# Neural-network predictions for materials that may not exist (not first-principles results)

We ran ML-r2SCAN+rVV10 on BaHfOS₂ (P4/mmm) and found that its shear modulus is 68 GPa.

We ran an ML model of the study of adsorption in HSE06 (starting from r2SCAN's structures) on the (100) Ba₂CdP₂ surface (Cmc2₁) and found that its E_ads(O) from HSE06 is -0.16 eV.

We ran ML-r²SCAN on Si₆₅N₂₇B₈ glass (ρ = 2.233 g/cm³) (remark: a learned potential made the glass) and found that its static dielectric constant is 13.7.

When EuSc₂Bi₃ (Immm) is calculated with ML-r2SCAN+rVV10, the estimated band gap Eg is 0.00 eV.